Rough figures, taken from calculations and perturbed at random

[approximate HSE06] Hf0.5Zr0.5O2 in hafnia's polar orthorhombic form, with Hf and Zr in alternate (001) planes, La on Zr's site next to Y on Zr's site: stabilization energy of the pair in La_Zr(0) + Y_Zr(0) → La_Zr–Y_Zr(0) = 0.85 eV
[approximate HSE06] wurtzite GaN, C on Ga's site next to interstitial F (remark: C_Ga–F_i can rearrange into a lower defect): location of ε(+1/0) above the valence band edge = 0.47 eV
[approximate HSE06] monoclinic ZrO2 (P21/c), F occupying one O site directly beside the Zr vacancy (remark: the host may rearrange around F_O–v_Zr(0); F_O–v_Zr can rearrange into a lower defect): transition level above valence band (0/-3) = 1.98 eV
[approximate HSE06] α-SnO (P4/nmm), In_Sn-V_O complex: charge-neutral pair binding energy = 0.72 eV
[approximate HSE06] β-Ga2O3, Zn replacing a Ga atom paired with a Ga vacancy (remark: Zn_Ga–v_Ga(+1) can rearrange into a lower defect; the host may rearrange around Zn_Ga–v_Ga(+1); Zn_Ga–v_Ga can rearrange into a lower defect): transition level for +1/0 relative to the VBM = 1.64 eV
[approximate r2SCAN] diamond, diffusing Ni interstitials [0]: hopping barrier for long-range diffusion (in all three dimensions) = 0.44 eV
[approximate HSE06] α-Al2O3, C_Al-O_i complex: +2/+1 level, VBM-referenced = 1.36 eV
[approximate HSE06] orthorhombic Si2N2O, first-neighbour pair formed by C occupying one N site and B occupying one Si site (remark: B_Si–C_N can rearrange into a lower defect): binding energy at E_F = mid-gap = -0.26 eV
[approximate r2SCAN] GaAs (F-43m), P_As bound to a nearest-neighbour As vacancy with charge -1, zinc-blende: rate-limiting migration barrier (in all three dimensions) = 2.26 eV
[approximate HSE06] bixbyite Sc2O3, H_i defect as a nearest neighbour of a vacancy on the O sublattice (remark: the atom fills the vacancy): reaction energy gain for v_O(+1) + H_i(-1) → v_O–H_i(0) = 1.13 eV
[approximate HSE06] α-quartz SiO2 (P3221), single Hf atom replacing Si in the first coordination shell of substitutional Sn on the Si site: binding energy (Fermi level at mid-gap) = -0.45 eV
[approximate HSE06] cubic Y2O3 (Ia-3), nearest-neighbor pair of nitrogen replacing an oxygen atom and aluminum substituting for yttrium: binding energy associated with Al_Y(0) + N_O(0) → Al_Y–N_O(0) = 0.58 eV